Estimates for ideal, clean interfaces

## Si(100) [Fd-3m] grown on AgBr(100) [Fm-3m]
ML-predicted r²SCAN+rVV10 results
work of separation: 1.22 J/m²

## LaCu₂(10-11) [P6/mmm] grown on ZnGeN₂(100) [Pna2₁]
ML-predicted r²SCAN+rVV10 results
remark: this method failed a lab check: work of separation
work of separation: 2.8 J/m²

## TlBr(110) [Pm-3m] grown on IrF₃(01-12) [R-3c]
ML-predicted r²SCAN+rVV10 results
work of separation: 1.16 J/m²

## Fm-3m VN(100) on R-3m AgScO2(11-20)
ML-predicted r²SCAN+rVV10 results
remark: this method failed a lab check: work of separation
work of separation: 1.22 J/m²

## LuPd(100) [Pm-3m] grown on NaBiO₃(0001) [R-3]
ML-predicted r²SCAN+rVV10 results
remark: this method failed a lab check: work of separation
work of separation: 7.47 J/m²

## Fm-3m LuS(100) on P42/n Zr3Ge(100)
ML-predicted r²SCAN+rVV10 results
work of separation: 2.35 J/m²

## Pa(101) [I4/mmm] grown on NaLuS₂(10-14) [R-3m]
ML-predicted r²SCAN+rVV10 results
remark: this method failed a lab check: work of separation
work of separation: 1.38 J/m²

## NdSb(100) [Fm-3m] grown on BaZrO₃(100) [Pm-3m]
ML-predicted r²SCAN+rVV10 results
remark: this method failed a lab check: work of separation
work of separation: 0.89 J/m²

## Fm-3m Al(100) on R-3m NaHoS2(10-14)
ML-predicted r²SCAN+rVV10 results
remark: this method failed a lab check: work of separation
work of separation: 0.81 J/m²

## Fm-3m Li2Te(111) on Pnma PbBr2(001)
ML-predicted r²SCAN+rVV10 results
work of separation: 0.43 J/m²

## HfB₂(0001) [P6/mmm] grown on CaI₂(0001) [P-3m1]
ML-predicted r²SCAN+rVV10 results
remark: this method failed a lab check: work of separation
work of separation: 0.42 J/m²

## P63mc GaN(10-10) on R-3m RbSmO2(10-14)
ML-predicted r²SCAN+rVV10 results
work of separation: 1 J/m²

## Mg(0001)/NaTaO₃(001) stack
ML-predicted r²SCAN+rVV10 results
remark: this method failed a lab check: a work of adhesion's change between two substrates
work of separation: 0.84 J/m²

## ThIr₅(0001) [P6/mmm] grown on PdCu₃(110) [Pm-3m]
ML-predicted r²SCAN+rVV10 results
work of separation: 4.11 J/m²

## YB₂(10-11) [P6/mmm] grown on NiAs(10-10) [P6₃/mmc]
ML-predicted r²SCAN+rVV10 results
work of separation: 2.01 J/m²

## SnS(100) [Pnma] grown on V₂MoO₈(010) [Cmm2]
ML-predicted r²SCAN+rVV10 results
work of separation: 0.77 J/m²

## ZrPtGe(001) [Pnma] grown on Ni₃Sn₄(20-1) [C2/m]
ML-predicted r²SCAN+rVV10 results
work of separation: 2.63 J/m²

## MnBi(10-10) [P6₃/mmc] grown on TaNi₂(112) [I4/mmm]
ML-predicted r²SCAN+rVV10 results
work of separation: 2.5 J/m²

## Fd-3m YPt2(111) on Pm-3m TmTl(111)
ML-predicted r²SCAN+rVV10 results
work of separation: 3.43 J/m²

## ZrB₁₂(110) [Fm-3m] grown on Nb₃Ge(100) [Pm-3n]
ML-predicted r²SCAN+rVV10 results
work of separation: 4.46 J/m²

## P4/mbm Nb3Si2(110) on P-6m2 GaSe(0001)
ML-predicted r²SCAN+rVV10 results
remark: this method failed a lab check: work of separation
work of separation: 1.21 J/m²

## RhTe(10-10) [P6₃/mmc] grown on ErSb(100) [Fm-3m]
ML-predicted r²SCAN+rVV10 results
work of separation: 0.75 J/m²

## PtSn₂(111) [Fm-3m] grown on YOF(0001) [R-3m]
ML-predicted r²SCAN+rVV10 results
remark: this method failed a lab check: work of separation
work of separation: 0.28 J/m²

## SrSn₂As₂(0001) [R-3m] grown on Cu₃Sn(021) [Pmmn]
ML-predicted r²SCAN+rVV10 results
work of separation: 0.85 J/m²